Surrogate-model predictions

Bi in interstitial configuration in charge state +1 in AlN (wurtzite) was studied in ML-HSE06, where its activation energy for migration equals 1.38 eV.

Within ML-HSE06, the O_i defect next to a single K interstitial in silicon is found to have a binding energy (Fermi level at mid-gap) of 0.38 eV.

Within surrogate HSE06, substitutional P on the O site and In on the Hf sublattice side by side in monoclinic HfO2 in P21/c is found to have a binding energy evaluated at the conduction band's bottom of 0.23 eV.

Al on the Ge sublattice with an extra Mn atom between lattice sites as its nearest neighbour in quartz-type GeO2 was studied in ML-predicted HSE06 (remark: shallow levels aren't counted), where its +2/+1 level, VBM-referenced equals 0.29 eV.

The Fe_Ga–V_Ga complex [-3] in zinc-blende GaAs was studied in ML-predicted r2SCAN, where its migration energy equals 1.95 eV.

A nearest-neighbor pair of a V_O vacancy and Na at a Ti site in anatase TiO2 in I41/amd was studied in ML-estimated HSE06, where its energy lowering upon pairing, Na_Ti(-1) + v_O(+2) → Na_Ti–v_O(+1) equals 0.6 eV.

O occupying one C site immediately neighbouring Ga occupying one C site in diamond (C) was studied in ML-predicted HSE06 (remark: shallow levels aren't counted), where its transition level above valence band (+1/0) equals 1.22 eV.

A complex of one W atom in place of a host Hf atom and a single N interstitial at nearest-neighbour separation in HfZrO4 in Pc (an ordered alloy) was studied in ML-HSE06 (remark: shallow levels aren't counted), where its thermodynamic +4/+3 level above the valence band equals 1.49 eV.

Within ML-estimated HSE06, substitutional cadmium on the boron sublattice next to a Ni_B substitution in BN in F-43m is found to have an energy released by the reaction Cd_B(-1) + Ni_B(0) → Cd_B–Ni_B(-1) of 0.46 eV.

Within ML-HSE06, the interstitial Be atom in charge state 0 in AlAs in F-43m (zinc-blende) is found to have a diffusion barrier of 0.97 eV.

P at an O site paired with a Sn_Si substitution in HfSiO4 in I41/amd was studied in estimated HSE06 (remark: shallow levels aren't counted), where its thermodynamic +1/-1 level above the valence band equals 2.94 eV.

Within ML-estimated HSE06, the V_O-Na_i pair in m-ZrO2 is found to have a binding energy (positive if they attract) (v_O(-1) + Na_i(+1) → v_O–Na_i(0)) of 0.98 eV.